Calculated results with some random noise added

Calculations on one La atom in place of a host Al atom in the first coordination shell of the Ca-on-Al substitution in α-Al2O3 with approximate HSE06 (remark: the host may rearrange around Ca_Al–La_Al(+1)) yield a +2/+1 ionization level above the VBM of 0.39 eV.
With approximate HSE06, we obtain for N at a site normally held by O adjacent to the Sc-on-Hf substitution in polar orthorhombic HfO2 a ε(+3/+2) − E_V of 1.42 eV.